Machine-learning estimates, not calculations

formula; system; functional; binding energy of the +7 complex [eV]
monoclinic HfO2; Se occupying one O site and the Cu-on-Hf substitution on neighbouring sites; ML-estimated HSE06; 3.21